Machine-learning estimates, not calculations

Compound  Method  Remark  Work of separation [J m-2]
P6/mmm BaAg5(10-10) on Fm-3m K2PtCl6(111)  estimated r2SCAN+rVV10  this method failed a lab check: work of separation  1.43